AuPt3Ba (Cmcm, orthorhombic) by ML-r²SCAN → volume-normalized absorption cross section of a small nanosphere in water (400–700 nm) 14.9 μm²/μm³
Ir4ScB4 (P42/nmc, tetragonal) by ML-r²SCAN → volume-normalized absorption cross section of a small nanosphere in water (400–700 nm) 11.3 μm²/μm³
Y2Pd4GeSi3 (P-4m2) by ML-r²SCAN → volume-normalized absorption cross section of a small nanosphere in water (400–700 nm) 25.5 μm²/μm³
Y2Au3Te4Sn (P-4m2, tetragonal) by ML-r²SCAN → volume-normalized absorption cross section of a small nanosphere in water (400–700 nm) 12.8 μm²/μm³